Estimates for ideal, clean interfaces

We ran surrogate r²SCAN+rVV10 on R-3m Ti8C5(0001) on P63/mmc Nb2GaC(0001) and found that its W_sep is 5.85 J/m². We ran surrogate r²SCAN+rVV10 on Ta(110) in contact with MgB-ended MgB2(10−14) (remark: this method has passed no lab check, and failed one on pairs that react) and found that its W_sep is 3.4 J/m².